Crystal; Space group; Functional; ΔE to next VB (same spin) [eV]
CuScInS3; #63; ML-r²SCAN; 0.11
Co2MnO3; #9; ML-r²SCAN+U; 0.02